Estimates for ideal, clean interfaces

I4/mmm In(001) on Cmcm FeAl6(111)
functional: ML-predicted r2SCAN+rVV10
work of separation W_sep: 1.36 J/m2

Ta2C(0001)/LiO(0001) interface
functional: ML-predicted r2SCAN+rVV10
remark: this method failed a lab check: work of separation
work of separation W_sep: 9.84 J/m2

TmMg(110)/HfN(100) interface
functional: ML-predicted r2SCAN+rVV10
work of separation W_sep: 2.36 J/m2

Sn(100)/CuAl(001) interface
functional: ML-predicted r2SCAN+rVV10
work of separation W_sep: 1.95 J/m2

CuS2(110)/KH(100) interface
functional: ML-predicted r2SCAN+rVV10
remark: this method failed a lab check: work of separation
work of separation W_sep: 0.94 J/m2

Fm-3m AcH2(111) on Pnnm Pd2B(010)
functional: ML-predicted r2SCAN+rVV10
work of separation W_sep: 2.19 J/m2

Ni(100)/La2O2Se(0001) interface
functional: ML-predicted r2SCAN+rVV10
remark: this method failed a lab check: work of separation
work of separation W_sep: 1.5 J/m2

Pm-3m TbZn(110) on I4/mmm TiAl3(101)
functional: ML-predicted r2SCAN+rVV10
work of separation W_sep: 2.66 J/m2